amorphous SiO2–HfO2 dielectric stack incorporating a layer of Ca–Ho–O with cation fractions of 50% Ca and 50% Ho
functional: ML-r2SCAN
remark: a learned potential made the glass; this method failed a lab check; the HfO2 is largely crystalline
ΔVth: -0.639 V

orthorhombic Ac2N6P2Ti (Pmna), Ti_i defect
functional: ML-HSE06
remark: further charges may be stable
E(1+/0) - E_VBM: 2.08 eV